However they are worded, all statements below give machine-learned estimates of the named method's results, not calculations or measurements. Some random noise has been added.

For substitutional La next to substitutional Al (LaSi–AlSi) in Si-I, the ML-estimated hybrid DFT (HSE06) binding energy (positive if they attract) (between neutral defects) is about 1.06 eV.
The ML-estimated hybrid DFT (HSE06) number for the binding energy (positive if they attract) (between neutral defects) of Te<sub>Ge</sub>-W<sub>i</sub> in diamond-cubic Ge is about 0.4 eV.
Q: What is the ML-estimated hybrid DFT (HSE06) binding energy (positive if they attract) (between neutral defects) for As on Si's site next to Ru on Ge's site in zinc-blende SiGe (F-43m, an ordered alloy)? A: about 1.18 eV.
Estimated binding energy (positive if they attract) (between neutral defects) for Cd on Ge's site next to Na on Si's site in zinc-blende SiGe (F-43m, an ordered alloy) (ML-estimated hybrid DFT (HSE06)): 1.52 eV.
System: a Mn–S defect pair (Mn(Ge)–S(Ge)) in zincblende SiGe (chemically ordered alloy); functional: ML-estimated hybrid DFT (HSE06); binding energy of the complex (neutral pair from neutral constituents, isolated defects minus complex): 1.7 eV.
Evaluating the binding energy of the complex for neutral defects (energy released on pairing) for the C(i)–Ru(i) center in diamond-cubic germanium with ML-estimated hybrid DFT (HSE06) gives 1.8 eV.
The pairing energy for neutral defects (positive means attraction) obtained with ML-estimated hybrid DFT (HSE06) for the Co-W pair (Co<sub>i</sub>–W<sub>i</sub>) in Si is 1.5 eV.
The entry for the Clᵢ–Moᵢ complex in Si records the ML-estimated hybrid DFT (HSE06) pair binding energy (isolated defects minus complex) for neutral defects as about 0.4 eV.
